Exercise 4. Use the fact that the ML-estimated lattice constant c of Zr$_5$InSn$_3$ [P6$_3$/mcm] is 7.98 Å.
Exercise 4. Use the fact that the ML-estimated lattice constant c of KBa10MgSb9 [P42/mnm] is 8.84 Å.